Learned estimates of DFT results for real and hypothetical materials

Nb and Al on each other's sites in Nb5AlP2 [I4/mcm] (charge: 0) was studied in ML-r2SCAN meta-GGA, where its swap energy ΔE_swap for two nearby atoms equals 2.52 eV.
The (Ge_Ir + Ir_Ge) defect complex in Ga3Ir4Y2Ge [P-4m2] (charge: 0) was studied in ML-r2SCAN meta-GGA, where its swap energy ΔE_swap for two nearby atoms equals 1.12 eV.
Within ML-r2SCAN meta-GGA, the (Mn_Co + Co_Mn) defect complex in Sn4Mn2Co [Immm] (charge: 0) is found to have a swap energy ΔE_swap for two nearby atoms of 0.43 eV.
The (Ca_Sn + Sn_Ca) defect complex in orthorhombic SnCaO3 (charge: 0) was studied in ML-r2SCAN meta-GGA, where its swap energy ΔE_swap for two nearby atoms equals 2.53 eV.
The (Mg_Tl + Tl_Mg) defect complex in Bi4TlMgCa2 [I-4m2] (charge: 0) was studied in ML-r2SCAN+rVV10, where its swap energy ΔE_swap for two nearby atoms equals 0.21 eV.
The (Mn_Cu + Cu_Mn) defect complex in WCuMn2O6 [P2_1/c] (charge: 0) was studied in ML-r2SCAN+U, where its swap energy ΔE_swap for two nearby atoms equals 0.59 eV.
Within ML-r2SCAN meta-GGA, Cr and Ir on each other's sites in Cr3Ir [Pm-3n] (charge: 0) is found to have a swap energy ΔE_swap for two nearby atoms of 0.92 eV.
The (Ge_Sc + Sc_Ge) defect complex in Sc3Ge [P4_2/n] (charge: 0) was studied in ML-r2SCAN meta-GGA, where its swap energy ΔE_swap for two nearby atoms equals 3.26 eV.
Within ML-r2SCAN meta-GGA, the (Li_Si + Si_Li) defect complex in LiSi6N4 [Cc] (charge: 0) is found to have a swap energy ΔE_swap for two nearby atoms of 1.89 eV.
Sn and Pt on each other's sites in PtSn [Pm-3m] (charge: 0) was studied in ML-r2SCAN meta-GGA, where its swap energy ΔE_swap for two nearby atoms equals 1.20 eV.
Within ML-r2SCAN meta-GGA, the (Zn_Mg + Mg_Zn) defect complex in Zn2Mg [Fd-3m] (charge: 0) is found to have a swap energy ΔE_swap for two nearby atoms of 1.07 eV.
Rh and Ga on each other's sites in ZrRhGa [P-62c] (charge: 0) was studied in ML-r2SCAN meta-GGA, where its swap energy ΔE_swap for two nearby atoms equals 1.27 eV.
Within ML-r2SCAN meta-GGA, the (Ca_Ni + Ni_Ca) defect complex in PtNi3Ca2 [R-3m] (charge: 0) is found to have a swap energy ΔE_swap for two nearby atoms of 2.32 eV.
The (Au_P + P_Au) defect complex in GeP49Au7 [P-43m] (charge: 0) was studied in ML-r2SCAN meta-GGA, where its swap energy ΔE_swap for two nearby atoms equals 1.49 eV.
The (Cu_In + In_Cu) defect complex in InCuBaF7 [C2/c] (charge: 0) was studied in ML-r2SCAN meta-GGA, where its swap energy ΔE_swap for two nearby atoms equals 0.50 eV.
The (Hg_Mg + Mg_Hg) defect complex in Hg3MgO4 [P2_1/c] (charge: 0) was studied in ML-r2SCAN+rVV10, where its swap energy ΔE_swap for two nearby atoms equals 0.87 eV.
Within ML-r2SCAN meta-GGA, the (Sc_La + La_Sc) defect complex in ScLaN2 [Pna2_1] (charge: 0) is found to have a swap energy ΔE_swap for two nearby atoms of 1.40 eV.
The (Sb_Si + Si_Sb) defect complex in MnSiSb [P4/nmm] (charge: 0) was studied in ML-r2SCAN meta-GGA, where its swap energy ΔE_swap for two nearby atoms equals 0.95 eV.
Within ML-r2SCAN meta-GGA, the (As_Cu + Cu_As) defect complex in enargite (Cu3AsS4) (charge: 0) is found to have a swap energy ΔE_swap for two nearby atoms of 1.96 eV.
The (Ag_Cu + Cu_Ag) defect complex in CuAg2PS4 [I-4] (charge: 0) was studied in ML-r2SCAN+rVV10, where its swap energy ΔE_swap for two nearby atoms equals 0.23 eV.
Ge and Ga on each other's sites in Mg2GaGe [P21/m] (charge: 0) was studied in ML-r2SCAN meta-GGA, where its swap energy ΔE_swap for two nearby atoms equals 0.14 eV.
The (Ag_Sb + Sb_Ag) defect complex in AgSbO3 [R-3] (charge: 0) was studied in ML-r2SCAN meta-GGA, where its swap energy ΔE_swap for two nearby atoms equals 4.31 eV.
The (Cu_Se + Se_Cu) defect complex in PtCu7SeO12 [P-1] (charge: 0) was studied in ML-r2SCAN meta-GGA, where its swap energy ΔE_swap for two nearby atoms equals 1.96 eV.
The (Sn_Co + Co_Sn) defect complex in Sn4Co [Pnnm] (charge: 0) was studied in ML-r2SCAN meta-GGA, where its swap energy ΔE_swap for two nearby atoms equals 2.53 eV.
Within ML-r2SCAN meta-GGA, the (Nb_W + W_Nb) defect complex in WNb2O8 [Cm] (charge: 0) is found to have a swap energy ΔE_swap for two nearby atoms of 0.54 eV.
Within ML-r2SCAN meta-GGA, the (Ni_Ir + Ir_Ni) defect complex in Sn4IrNi2 [R-3m] (charge: 0) is found to have a swap energy ΔE_swap for two nearby atoms of 0.21 eV.
The (Li_Ta + Ta_Li) defect complex in TaLi2O3 [Cmcm] (charge: 0) was studied in ML-r2SCAN meta-GGA, where its swap energy ΔE_swap for two nearby atoms equals 2.37 eV.
Within ML-r2SCAN meta-GGA, the (Nb_Hf + Hf_Nb) defect complex in NbZr3Hf3N8 [R-3m] (charge: 0) is found to have a swap energy ΔE_swap for two nearby atoms of -0.22 eV.
Within ML-r2SCAN meta-GGA, the (Ni_Mg + Mg_Ni) defect complex in MgNiF5 [C2/c] (charge: 0) is found to have a swap energy ΔE_swap for two nearby atoms of 0.92 eV.
The (Cu_Ir + Ir_Cu) defect complex in Mn4CuIr2 [R-3m] (charge: 0) was studied in ML-r2SCAN meta-GGA, where its swap energy ΔE_swap for two nearby atoms equals -0.05 eV.
Within ML-r2SCAN meta-GGA, the (Y_Be + Be_Y) defect complex in Be23Y6P [Fm-3m] (charge: 0) is found to have a swap energy ΔE_swap for two nearby atoms of 4.03 eV.
The (Sn_Zn + Zn_Sn) defect complex in chalcopyrite-type SnZnSb2 (charge: 0) was studied in ML-r2SCAN+rVV10, where its swap energy ΔE_swap for two nearby atoms equals 0.55 eV.